Crystal & Method & Remark & Refractive index at a wavelength of 633 nm \\
\hline
amorphous Te47Ti21Ta18Si14 oxide & ML-r2SCAN with HSE06's shift & a learned potential made the glass; this method failed a lab check & 2.095 \\